| Formula | Space group | Case | Functional | Result |
|---|---|---|---|---|
| Ru2MnSi2 | #51 | (100) facet | ML-DFT-r2SCAN | work function Φ 4.56 eV |
| AgVCa2 | #38 | - | ML-DFT-r2SCAN | predicted E_g 0.00 eV |